A fitted model's guesses for known or invented materials (not calculations)

arsenic-antimony-tellurium-sulfur glass (5 at.% As, 18 at.% Sb, 34 at.% Te and 43 at.% S)
functional: ML-r2SCAN+D3
remark: a learned potential made the glass
energy of formation (E_form): -0.04 eV atom⁻¹

Ti13.1Si12.3Mg11.9O62.7 glass
functional: ML-r²SCAN
remark: a learned potential made the glass
energy of formation (E_form): -2.98 eV atom⁻¹

amorphous Ge25Mg8Sb4S47Se16
functional: ML-r2SCAN+D3
remark: a learned potential made the glass
energy of formation (E_form): -0.38 eV atom⁻¹

gallium-silicon-selenium-sulfur glass (6 at.% Ga, 12 at.% Si, 73 at.% Se and 9 at.% S)
functional: ML-r2SCAN+D3
remark: a learned potential made the glass
energy of formation (E_form): -0.18 eV atom⁻¹